Properties predicted by machine learning for possibly hypothetical materials (not first-principles results).

| Formula | Space group | Theory | Remark | Result |
|---|---|---|---|---|
| N0.6Ge0.4O2.3/4H-SiC | - | ML-r2SCAN with hybrid band edges | a learned potential made the glass; this method failed a lab check | electron injection barrier 1.58 eV |
| Mo2H15C15O4 | P-1, No. 2 | ML-r2SCAN+rVV10 | - | hole mass 14.4 m_0 |
| ZnGaCu8As2PbO16 | P-1 | ML-r2SCAN+U | - | formation enthalpy -1.15 eV per atom |
| SrxPb1−xTiO3 (x = 0.5)–BaZrxGe1−xO3 (x = 0.75) heterointerface, strained to LaInO3 (001) | - | an ML model of a dielectric-dependent hybrid+SOC | this method failed a lab check | VBO (Sr0.5Pb0.5TiO3 − BaZr0.75Ge0.25O3) 1.14 eV |
| WB on top of AlSb(110) | - | ML-r2SCAN | - | interface energy per unit area 1.62 J m⁻² |
| Pm-3m HfRu(110) on R3m Ga3PO7(11-20) | - | ML-r2SCAN+rVV10 with HSE06 band edges | this method failed a lab check | n-type SBH 0.96 eV |
| YGa6 on top of AlN(000-1) | - | ML-r2SCAN with HSE06 band edges | this method failed a lab check | n-type SBH 2.61 eV |
| Fm-3m NaF(100) on I41/amd HfSiO4(100) | - | ML-r2SCAN+rVV10 with HSE06 band edges | - | VBO (NaF − HfSiO4) -1.63 eV |